Estimates, from a fitted model

For each compound: ML-estimated Debye temperature θ_D [kelvins]; ML-estimated melting temperature [K]; ML-estimated volume per atom V₀ [Å³]
Er2Pd4In5: 230 1400 20.2
hexagonal LuPRu (#189): 330 2100 16.41
tetragonal PPbSr (#129): 190 1300 29.6
Ge3La: 290 1400 21.6
LaMn2Pt2: 200 1700 19.21
AuDyP2: 260 1400 18.67
LaP12Si4: 420 1200 19.23
ScAl0.75Ga0.25Ag2: 250 1400 17.67
Ce2Rh7: 260 1800 16.40
LiF0.06Cl0.94: 420 860 16.61
La3Tl2: 150 1400 32.4
Bi2Ga3S2: 170 870 25.1
ZrTlCuO3 (Pnma): 280 1400 14.89
CuRh2Se3.91Te0.09 (Fd-3m): 200 1200 19.31
CeGe5Mg: 290 1100 20.6
MgP4Fe3 (Cmcm): 560 1400 13.03